Surrogate-model predictions

## polar orthorhombic HfO2, Si-on-O substitution adjacent to substitutional Y on the Hf site
ML-predicted HSE06 results
remark: shallow levels aren't counted
transition level above valence band (+1/-1): 3.17 eV

## Al2O3 [C2/m], mobile interstitial Sb with charge +1, θ-phase
ML-estimated r2SCAN results
migration barrier: 0.47 eV

## Si, As on Si moving with a neighbouring V_Si carrying total charge +2, diamond-cubic
surrogate r2SCAN results
rate-limiting migration barrier: 1.62 eV

## SiC [P63mc], Ti interstitial, q = +4, 4H
ML-r2SCAN results
energy barrier for diffusion (excluding formation): 2.36 eV

## α-quartz SiO2, interstitial C and interstitial Na side by side
ML-HSE06 results
remark: shallow levels aren't counted
transition level above valence band (+1/0): 4.11 eV

## wurtzite BeO, C_O-Na_Be complex
estimated HSE06 results
remark: shallow levels aren't counted
transition level above valence band (+3/+2): 1.77 eV

## monoclinic ZrO2, Sc on Zr's site next to W on Zr's site
ML-predicted HSE06 results
binding energy of the complex formed via Sc_Zr(-1) + W_Zr(+2) → Sc_Zr–W_Zr(+1): 0.55 eV

## anatase TiO2, interstitial H immediately neighbouring a single Ni interstitial
ML-HSE06 results
binding energy associated with H_i(+1) + Ni_i(+1) → H_i–Ni_i(+2): -0.06 eV